Machine-learning estimates, not calculations

[surrogate HSE06] zinc-blende InP, extra C atom between lattice sites and the Na_i defect on neighbouring sites: binding energy (positive if they attract) (C_i(+2) + Na_i(+1) → C_i–Na_i(+3)) = -0.3 eV
[ML-estimated HSE06] zinc-blende GaAs, lanthanum substituting for gallium next to an oxygen atom occupying an arsenic site: binding energy of the complex formed via La_Ga(0) + O_As(+1) → La_Ga–O_As(+1) = 1.07 eV
[ML-predicted HSE06] InGaZnO4 [P2/m], Li interstitial adjacent to P substituting for Zn, an ordered alloy: neutral complex dissociation energy = -0.15 eV
[estimated HSE06] 2H-MoS2 [P63/mmc], Ta at a Mo site beside Ag in place of one Mo atom (remark: shallow levels aren't counted): location of ε(0/-1) above the valence band edge = 0.24 eV
[ML-HSE06] diamond (C), complex of a Na atom at an interstitial site and interstitial Na: binding energy for all-neutral constituents = 0.79 eV
[ML-predicted HSE06] B4 ZnO, complex of the Mg_Zn substitutional defect and a single Na interstitial at nearest-neighbour separation: neutral binding energy = 0 eV
[surrogate r2SCAN] CaF2, +2 state of Te interstitial, fluorite-type: migration barrier = 1.69 eV
[ML-HSE06] beta-Ga2O3 [C2/m], C on the O sublattice immediately neighbouring one Sc atom in place of a host Ga atom (remark: shallow levels aren't counted): E_C − ε(0/-1) = 0.48 eV